Surrogate-model predictions for materials that may not exist (not calculations)

As₂Se₃ in No. 14, Bi dopant on a Se site (BiSe), in the growth that favours it most | ML-r2SCAN+rVV10 with HSE06 band edges (remark: further charges may be stable) | formation energy with Fermi level in mid gap 1.42 eV
Mg₈TeSe₆S in No. 12, F dopant on a Se site (FSe) | an ML model of the study of a defect (r2SCAN+rVV10, against HSE06's band edges) (remark: further charges may be stable) | defect's formation energy in mid-gap, under the growth that favours it 0.42 eV